Estimates for ideal, clean interfaces

Within ML-predicted r²SCAN+rVV10, Ta (110) with a CoGe (110) overlayer is found to have a work of separation of 4.73 J/m².